Estimates for ideal, clean interfaces

{"formula": "trigonal SiO₂(101̄1) with a tetragonal BaTiO₃(110) overlayer", "xc": "estimated r2SCAN+rVV10", "work of separation [J/m²]": 2.43}
{"formula": "L12 NbRh₃(111) with a tetragonal CoSn₂(100) overlayer", "xc": "estimated r2SCAN+rVV10", "work of separation [J/m²]": 2.82}
{"formula": "orthorhombic Sr₂Nb₂O₇(010) with an orthorhombic LaInO₃(100) overlayer", "xc": "estimated r2SCAN+rVV10", "work of separation [J/m²]": 1.05}
{"formula": "hexagonal V₂AlC(0001) with a rhombohedral Bi(011̄2) overlayer", "xc": "estimated r2SCAN+rVV10", "work of separation [J/m²]": 2.91}
{"formula": "loellingite FeAs₂(010) with a WC-type ZrTe(101̄1) overlayer", "xc": "estimated r2SCAN+rVV10", "remark": "this method failed a lab check: work of separation", "work of separation [J/m²]": 2.31}
{"formula": "rhombohedral Zr₃O(0001) with a hexagonal YGa₂(0001) overlayer", "xc": "estimated r2SCAN+rVV10", "work of separation [J/m²]": 3.2}
{"formula": "monoclinic ZrSe₃(001) with a cubic Cu₃Au(110) overlayer", "xc": "estimated r2SCAN+rVV10", "remark": "this method failed a lab check: work of separation", "work of separation [J/m²]": 1.43}
{"formula": "orthorhombic GdAlO₃(001) with a hexagonal Co(101̄0) overlayer", "xc": "estimated r2SCAN+rVV10", "remark": "this method failed a lab check: work of separation", "work of separation [J/m²]": 1.74}
{"formula": "orthorhombic PtGe(001) with a TiSi₂(010) [Cmcm] overlayer", "xc": "estimated r2SCAN+rVV10", "work of separation [J/m²]": 2.68}
{"formula": "I4/mmm Y2BiO2(001) on I-4 Cu2ZnSnS4(001)", "xc": "estimated r2SCAN+rVV10", "remark": "this method failed a lab check: work of separation", "work of separation [J/m²]": 3.08}
{"formula": "trigonal Li₂CeP₂(0001) with a wurtzite-stannite Cu₂MgSiS₄(010) overlayer", "xc": "estimated r2SCAN+rVV10", "work of separation [J/m²]": 0.45}
{"formula": "Ir(111)/HfO₂(001) (baddeleyite type) interface", "xc": "estimated r2SCAN+rVV10", "remark": "this method failed a lab check: a work of adhesion's change between two substrates", "work of separation [J/m²]": 1.48}